These calculated values have been blurred a little, so none is exact

m-HfO$_{2}$, $\mathrm{Ta_{Hf}}$-$\mathrm{N_{i}}$ by approximate HSE06 hybrid DFT (remark: Ta_Hf–N_i can rearrange into a lower defect; N_i can rearrange into a lower defect) -> binding energy (positive if they attract) (Ta_Hf(+1) + N_i(+2) → Ta_Hf–N_i(+3)) 0.13 eV